Machine-learning estimates, not calculations

With surrogate r2SCAN+rVV10, we obtain for the cubic ZnSe (110)/cubic ScPtSb (110) interface a W_sep of 0.9 J m-2.